# Output of a DFT surrogate for materials that may not exist

hexagonal thallic sulfide (Tl<sub>2</sub>S<sub>3</sub>) in P6<sub>3</sub>mc
functional: ML-optB86b-vdW
D<sub>calc</sub>: 6.69 g/cm³